# Estimates from a network trained on simulations for materials that may not exist (not calculations)

With ML-r²SCAN, we obtain for triclinic ZrNbAlO in No. 1 a compression modulus of 161 GPa.
Calculations on tetragonal AgPt2F11 in No. 140 with ML-r²SCAN yield a compression modulus of 38.1 GPa.
Calculations on monoclinic Ba2UO5 in No. 15 with ML-r²SCAN yield a compression modulus of 80 GPa.
With ML-r²SCAN, we obtain for orthorhombic Cd3Co2TeO9 in No. 71 a compression modulus of 176 GPa.
With ML-r²SCAN+rVV10, we obtain for ScZr3Si4Te4 in P4mm a compression modulus of 58 GPa.
Calculations on orthorhombic Mg3V2O5 in No. 71 with ML-r²SCAN+U yield a compression modulus of 174 GPa.
Calculations on monoclinic Mg2TeO in No. 8 with ML-r²SCAN+rVV10 yield a compression modulus of 55 GPa.
Calculations on monoclinic MgMo5 in No. 8 with ML-r²SCAN yield a compression modulus of 196 GPa.